Values estimated by a neural network for possibly hypothetical materials:

Within ML-r²SCAN+rVV10, Sb(0001) on NbSi2(11−21) (C40 structure) (remark: this method failed a lab check) is found to have a work of separation of 1.10 J m⁻². the rock salt-structured HfC(110)/TiN(001) interface was studied in ML-r²SCAN+rVV10 (remark: this method failed a lab check), where its work of separation equals 2.92 J m⁻². Within ML-r²SCAN+rVV10, Al(001) on PdCoO2(01−12) (delafossite structure) (remark: this method failed a lab check) is found to have a work of separation of 2.88 J m⁻². the TiO2-terminated cubic perovskite-structured BaTiO3(001)/Ti(0001) interface was studied in ML-r²SCAN+rVV10 (remark: this method failed a lab check), where its work of separation equals 3.54 J m⁻².